crystal  space group  system  method  remark  result
Tm2Sc6Be26Ni3B6  P3m1  -  ML-DFT (LDA)  -  bulk modulus 140 GPa
a-Si-Ca-Y-O (cation ratio Si:Ca:Y = 71:18:11)  -  -  ML-r2SCAN+rVV10  a learned potential made the glass  density 2.80 g/cm³
NaZn(SO4)F  Pnma  (101) surface, from the bulk band edges  ML-DFT (r2SCAN)  -  ionization potential 7.17 eV
NiSm2O4  Pnma  -  ML-DFT (r2SCAN)  -  mean lattice thermal conductivity with one isotope of each element at 300 K by the Boltzmann equation in r2SCAN 3.4 W/(m K)
BaSr2F6  I4/mmm  La on Ba's site, in the growth that favours it most  ML-r2SCAN with HSE06 band edges  further charges may be stable  formation energy with Fermi level in mid gap -2.72 eV
SrMoO$_4$(001)/BaZnF$_4$(010) junction  -  -  ML-r2SCAN+rVV10 with HSE06 band edges  -  valence offset (film less substrate) 1.33 eV
Ge/ZnS0.375Te0.625 on In0.25Al0.75As(001)  -  -  ML-HSE06 + SOC  this method failed a lab check  hole barrier from the first layer into the second 0.89 eV
tetragonal V$_8$AlSi$_7$As$_8$  P$\bar{4}$m2  -  ML-DFT (r2SCAN)  -  energy of formation -0.46 eV per atom
orthorhombic MgScAlSe$_4$  Pnma  -  ML-r2SCAN+rVV10  -  bulk modulus 61 GPa
trigonal Ta$_8$Nb$_{12}$Ga$_5$Mo$_5$  P3m1  -  ML-DFT (r2SCAN)  -  shear modulus 67 GPa
Fm-3m NiSi2(110) on Pnnm FeP2(001)  -  -  ML-r2SCAN+rVV10 with HSE06 band edges  this method failed a lab check  electron barrier 0.69 eV
Ba5Ce5Ti4Pd6  Pmmm  neutral Ba vacancy, Ba-rich  ML-DFT (r2SCAN)  -  defect formation energy 1.45 eV